Machine-learning estimates, not calculations

Q: What does ML-estimated HSE06 give for calcium at a germanium site next to a nitrogen atom occupying an oxygen site in rutile GeO2 (remark: shallow levels aren't counted)?
A: The transition level above valence band (-1/-2) is 1.73 eV.

Q: What does ML-HSE06 give for phosphorus in place of one oxygen atom next to a vacancy on the hafnium site in polar orthorhombic HfO2 (remark: shallow levels aren't counted)?
A: The E(+3/-1) − E_VBM is 2.71 eV.